Surrogate-model predictions

ML-estimated r2SCAN+rVV10 run on TaN(11-20) (P-62m) covered by TiIr3(111) (Pm-3m) finished: work of separation = 3.11 J/m²
ML-estimated r2SCAN+rVV10 run on Bi12GeO20(110) (I23) covered by RuAl(110) (Pm-3m) (remark: this method failed a lab check: work of separation) finished: work of separation = 1.32 J/m²
ML-estimated r2SCAN+rVV10 run on YCu5(11-21) (P6/mmm) covered by V(110) (Im-3m) finished: work of separation = 3.57 J/m²
ML-estimated r2SCAN+rVV10 run on Sr2PdO3(001) (Immm) covered by Ba2NF(0001) (R-3m) finished: work of separation = 0.63 J/m²
ML-estimated r2SCAN+rVV10 run on interface between Be(0001) and NiGe(011) (MnP type) (remark: this method has passed no lab check, and failed one on pairs that react) finished: work of separation = 2.03 J/m²
ML-estimated r2SCAN+rVV10 run on SrAg5(10-10) (P6/mmm) covered by ZrSi2(001) (Cmcm) finished: work of separation = 1.8 J/m²
ML-estimated r2SCAN+rVV10 run on interface between Ni(001) and BaO-terminated BaSnO3(001) (cubic perovskite type) (remark: this method failed a lab check: a work of adhesion's change between two substrates) finished: work of separation = 1.02 J/m²
ML-estimated r2SCAN+rVV10 run on CoB(001) (Pnma) covered by HfTe2(0001) (P-3m1) finished: work of separation = 0.96 J/m²
ML-estimated r2SCAN+rVV10 run on TiH2(101) (I4/mmm) covered by TmAu(110) (Pm-3m) finished: work of separation = 1.9 J/m²
ML-estimated r2SCAN+rVV10 run on K2PdCl4(111) (P4/mmm) covered by ZnO(10-10) (P63mc) finished: work of separation = 0.48 J/m²
ML-estimated r2SCAN+rVV10 run on LaB6(111) (Pm-3m) covered by Co2FeAl(111) (Fm-3m) finished: work of separation = 2.7 J/m²
ML-estimated r2SCAN+rVV10 run on Rb2HgO2(001) (I4/mmm) covered by YbIn(100) (Pm-3m) (remark: this method failed a lab check: work of separation) finished: work of separation = 0.7 J/m²